triclinic C3Mn4NbScZn3 (P1) by ML-r2SCAN meta-GGA => predicted bandgap 0.00 eV
orthorhombic La2O3 (lanthanum(III) oxide) (Pbca) by ML-r2SCAN meta-GGA (remark: without LO-TO splitting) => highest optical phonon frequency at Γ 536 cm-1